Surrogate-model predictions

When fcc Rh(100)/tetragonal AgAuF4(110) is calculated with ML-predicted r2SCAN+rVV10 (remark: this method failed a lab check: work of separation), the separation work is 1.37 J/m^2.